Surrogate-model predictions

baddeleyite-type HfO2, complex of a N atom occupying an O site and a N_i interstitial by ML-HSE06 (remark: shallow levels aren't counted) → 0/-2 thermodynamic level (from VBM) 3.35 eV